{"formula": "Cs2DyCl5", "sg": "Pnma", "xc": "ML-r²SCAN + spin-orbit coupling", "valence-band spin splitting [meV]": 0.00}
{"formula": "ordered Li5GaTe0.5S3.5", "sg": "P-42m", "xc": "ML-r²SCAN + spin-orbit coupling", "valence-band spin splitting [meV]": 0.01}